Approximate values from a learned model (not simulated directly):

According to ML-HSE06 hybrid DFT, Cl_Sb in hexagonal Ba3SbN in P63/mmc (remark: further charges may be stable) has a (0/-1) acceptor level above the valence band of 1.6 eV.
At the ML-r2SCAN on a learned potential's paths level, S diffusion via vacancies in orthorhombic Ca9Pd2Ru4S21 in Cmc21 (path: the easiest) shows a migration barrier of 0.9 eV.
According to ML-r2SCAN+rVV10 with HSE06 band edges, Fm-3m Rb2O(111) on Fd-3m C(111) has a hole barrier from Rb2O into C of 1.6 eV.
According to an ML model of a dielectric-dependent hybrid + SOC, the β-(AlxIn1−x)2O3 (x = 0.75)–β-Al1.25In0.5Ga0.25O3 heterointerface, pseudomorphic on β-Ga2O3(001) (remark: this method failed a lab check) has a hole barrier from β-Al1.5In0.5O3 into β-Al1.25In0.5Ga0.25O3 of -0.2 eV.
At the ML-r2SCAN meta-GGA level, the (11-20) facet of rhombohedral Ti6Ru6OsAl in R-3m shows an E_surf of 2.9 J/m2.
According to ML-HSE06 hybrid DFT, tetragonal CsK2Na6Sb3S12 in I-42m has a predicted electronic band gap of 3.4 eV.
According to ML-r2SCAN meta-GGA, a-SiO2/SmO_x/a-HfO2 (3.6×10¹⁴ Sm atoms/cm² in the interlayer) (remark: a learned potential made the glass; this method failed a lab check; the HfO2 is largely crystalline) has a ΔV_T of -0.49 V.
At the ML-r2SCAN+D3 level, non-crystalline Se74Si26 (remark: a learned potential made the glass) shows a formation energy per atom (ΔE_f) of -0.3 eV/atom.
According to ML-DD-RSH-CAM, Vac_S in triclinic Cd8Se7S in P-1 (remark: further charges may be stable) has a (0/-1) acceptor level above the valence band of 2.3 eV.
At the ML-r2SCAN+rVV10 level, Ba2MoO5 in Pnma shows a formation energy per atom of -2.9 eV/atom.
According to ML-r2SCAN+rVV10, monoclinic Cs2SeS3 in Cc has a predicted electronic band gap of 2.2 eV.
At the ML-r2SCAN+rVV10 with HSE06 band edges level, As_S in monoclinic Al4(P2S6)3 in C2 (remark: further charges may be stable) shows a (0/-1) acceptor level above the valence band of 1.4 eV.
According to ML-r2SCAN+rVV10, amorphous Te66Co34 oxide (remark: a learned potential made the glass) has a Young's modulus E of 50 GPa.
At the ML-r2SCAN+rVV10 with HSE06 band edges level, Sn(100) on an olivine-type BeAl2O4(101) substrate shows an electron injection barrier of 4.6 eV.
According to ML-DD-RSH-CAM with spin-orbit coupling, trigonal FeSnSe in P3m1 has a predicted electronic band gap of 0.6 eV.
According to ML-r2SCAN+rVV10, zinc-blende BeTe(110) grown on rhombohedral YOF(0001) (remark: this method failed a lab check) has an ideal work of separation (W_sep) of 0.6 J/m2.
At the ML-r2SCAN+rVV10 with HSE06 band edges level, C_As in monoclinic As2S3 in P21/c (remark: further charges may be stable) shows a (0/-1) acceptor level above the valence band of 1.0 eV.
According to ML-DD-RSH-CAM, Cr_Sn in orthorhombic HfSnS3 in Pnma (remark: further charges may be stable) has a (+1/0) donor level above the valence band of 0.2 eV.
At the ML-r2SCAN meta-GGA level, the (111) surface of ThTiO4 in I41/amd shows an IP of 6.6 eV.
According to ML-HSE06 hybrid DFT, trigonal NaBeHgGeTe4 in P31m has a predicted electronic band gap of 0.1 eV.
According to ML-DFT (PBEsol), tetragonal In4GaPb5 in P4/mmm has an incompressibility of 45 GPa.
According to ML-HSE06 hybrid DFT, orthorhombic Na2GeSiS4 in Pmn21 has an ion-clamped dielectric constant of 4.8.
According to ML-r2SCAN meta-GGA, orthorhombic Ti13Ga2Ge3Ru in Pnma has an incompressibility of 133 GPa.
At the ML-r2SCAN meta-GGA level, Ca2In deposited on Si(111) shows an interface energy per unit area of 0.1 J/m2.